These notes report only estimates from a machine-learned model of what the named methods would give, not calculations or measurements. Some random noise has been added.

Estimated work of separation (relaxed separated slabs minus the joined interface, per unit area, with the impurity on its preferred side) for the Al(001)/β-gallia-type Ga2O3(010) stack with C impurities at 1.3e15 cm⁻² between the layers (remark: this method failed a lab check: a work of adhesion's change between two substrates) (ML-estimated r2SCAN+rVV10): 1.86 J/m2.
The relaxed work of separation (impurity left on the energetically preferred surface) for Ag(001) on fluorite-type CaF2(111) with 0.82 ML of B between them (remark: not checked against measurements), according to ML-estimated r2SCAN, is 0.1 J/m².
The entry for the Pd(111)/S-ended Ti2SC(0001) (211 MAX structure) junction incorporating Cr at 3.2 atoms per nm² (remark: not checked against measurements) records the ML-estimated r2SCAN separation energy per unit area (after relaxation, impurity kept on the side that minimizes the energy) as 2.1 J/m2.
Checked the ML-estimated r2SCAN+rVV10 relaxed work of adhesion for the Au(111)/Ta3N5(011) (pseudobrookite structure) junction incorporating 7.1e14 Cl atoms per square centimetre (remark: this method failed its lab check) and got 1.1 J/m².
Entry for the interface between Pt3Sn(111) and rutile-type MgF2(101) containing 8.9e14 atoms/cm² of Cl (remark: this method failed a lab check: a work of adhesion's change between two substrates): ML-estimated r2SCAN+rVV10 relaxed film-substrate work of separation = 0.44 J/m².
Within the ML-estimated r2SCAN+rVV10 approximation, the separation energy per unit area (after relaxation, impurity kept on the side that minimizes the energy) for Pt(111) on SnO2(101) (rutile structure) with 0.41 ML of C trapped beneath the film (remark: this method failed a lab check: a work of adhesion's change between two substrates) takes the value 1.9 J/m².
We report the ML-estimated r2SCAN relaxed adhesion energy (work per area to split the interface, minimized over which surface keeps the impurity) for Ti(0001) bonded to HfC(001) (rock salt structure) with B at a coverage of 0.27 ML in between (remark: not checked against measurements) as 3.2 J/m2.
At the ML-estimated r2SCAN+rVV10 level, the relaxed work of separation (cost per unit area of detaching the film, with the impurity on the more favourable face) for CuAu(101)/Ni2Si(210) (Co2Si structure) with 12.1 atoms/nm² of Cl between film and substrate (remark: this method has passed no lab check, and failed one on pairs that react) is 1.7 J/m².
Density functional theory with ML-estimated r2SCAN puts the work of separation after relaxation for an overlayer of Cu(001) on TaN-ended Ta2N(-12-11) (ε-Fe2N structure) with C at a coverage of 0.75 ML at the buried interface (remark: not checked against measurements) at 2.02 J/m².
Note that the ML-estimated r2SCAN+rVV10 work of separation (relaxed separated slabs minus the joined interface, per unit area, with the impurity on its preferred side) for MoSi-ended Mo3Si(001) (A15 structure) coated with Cu(111), with N at a coverage of 2/3 ML at the boundary (remark: this method has passed no lab check, and failed one on pairs that react) is about 2.22 J/m².
[ML-estimated r2SCAN+rVV10] The relaxed adhesion energy (work per area to split the interface, minimized over which surface keeps the impurity) for NiAl(110) bonded to TiO2-ended cubic perovskite-type SrTiO3(001) with 5.5e14 atoms/cm² of Ti in between (remark: this method failed a lab check: a work of adhesion's change between two substrates) is 2.43 J/m2.
Estimated relaxed separation work (lower of the values for leaving the impurity on the film or on the substrate) for the Au(111)-on-NbN(001) (rock salt structure) interface carrying 2.8 atoms/nm² of F (remark: this method has passed no lab check, and failed one on pairs that react) (ML-estimated r2SCAN+rVV10): 0.7 J/m2.
Here the work of separation for Sr-ended orthorhombic perovskite-type SrHfO3(101) coated with Pt(001), with 12.1 Si atoms per square nanometre at the boundary (remark: this method failed a lab check: a work of adhesion's change between two substrates) is given by ML-estimated r2SCAN+rVV10 as 1.6 J/m².
